Rough figures, taken from calculations and perturbed at random

According to approximate DFT-HSE06, the complex formed by a substitutional N impurity at the O site and a substitutional F impurity at the O site in wurtzite zinc oxide has a binding energy (positive if they attract) (F_O(+1) + N_O(-1) → F_O–N_O(0)) of 0.72 eV. At the approximate DFT-HSE06 level, Sc on Ga's site next to a vacancy of Ga in wurtzite GaN in P63mc (remark: Sc_Ga–v_Ga can rearrange into a lower defect) shows a transition level above valence band (0/-1) of 1.01 eV.